# A fitted model's guesses for possibly hypothetical materials

With ML-r²SCANh, of the electrons alone, at long wavelengths, we obtain for orthorhombic BiSbO₃ (Pnma, no. 62) a birefringence Δn of 0.14.
Calculations on monoclinic GeC₂O₄ (C2/c, no. 15) with ML-DFT-HSE06 yield a birefringence Δn of 0.19.